formula, symmetry, case, theory, remark, result
tetragonal In2MgSc2, "P4/mbm, no. 127", -, ML-r2SCAN meta-GGA, -, resistivity at 300 K 39.8 μΩ cm
VZn2Cr2CoO12, P21/c, -, ML-r2SCAN+U, -, formation energy -1.70 eV/atom
non-crystalline Al0.91Si0.09OxNy (N/(N+O) = 0.35), -, -, ML-r2SCAN with HSE06's shift, a learned potential made the glass; this method failed a lab check, predicted Tauc gap 4.63 eV
Hg7Al22O40, P1, -, ML-r2SCAN meta-GGA, -, bulk modulus 168 GPa
wurtzite-stannite Cu2CdSiSe4 (010)/monoclinic Cu2SiSe3 (010), -, -, ML-r2SCAN+rVV10 with HSE06 band edges, -, valence offset (film less substrate) -0.43 eV
tetragonal HfMgO11Sr2Zr3, "P4/mmm, no. 123", -, ML-HSE06 hybrid DFT, -, predicted band gap 4.60 eV
GaAs0.6875Sb0.3125/In0.9375Ga0.0625As0.1875P0.8125 on InP(001), -, -, ML-HSE06 + spin-orbit coupling, this method failed a lab check, hole barrier from the first layer into the second 0.65 eV
monoclinic AgBeInTe3, "Cm, no. 8", -, ML-HSE06 hybrid DFT, -, predicted band gap 1.35 eV
Cu3Au(111) on Si2N2O(110) (sinoite structure), -, -, ML-r2SCAN+rVV10 with HSE06 band edges, -, electron barrier 4.34 eV
rhombohedral AgPSSi, "R3m, no. 160", H interstitial (H_i), ML-r2SCAN with HSE06 band edges, further charges may be stable, transition level above valence band (+1/0) 1.01 eV
hexagonal B4Ge3MoS14, "P-6m2, no. 187", -, ML-r2SCAN+rVV10, -, mean lattice thermal conductivity with one isotope of each element at 300 K by the Boltzmann equation in r2SCAN 10.1 W/(m K)
Ca3TiNi2, Fd-3m, "Ca and Ti on each other's sites, charge: 0", ML-r2SCAN meta-GGA, -, energy to exchange two nearby atoms 1.43 eV
triclinic CuF6Ti(100) surface, "P-1, no. 2", from the bulk band edges, ML-r2SCAN meta-GGA, -, ionization potential 8.25 eV
orthorhombic Bi4Gd3LaO8S3Se, "Cmcm, no. 63", -, ML-r2SCAN meta-GGA, -, static dielectric constant 54.8
cubic CuFeNd4Se8, "F-43m, no. 216", -, ML-r2SCAN meta-GGA, -, mean linear thermal expansion at 300 K 9.9 ppm/K
cubic Cu3La3Sb4(321) surface, "I-43d, no. 220", -, ML-r2SCAN meta-GGA, -, ionization potential 4.00 eV